ML estimates:

Ca1 La1 Tl1 (P63/mmc, #194) by ML-r²SCAN -> C11 77 GPa